Estimated by a model fitted to DFT

I4/mmm OsAl2(001) covered by P4/mcc NbTe4(100) by ML-r²SCAN+rVV10 (remark: this method failed a lab check: work of separation) => work of separation 1.1 J/m^2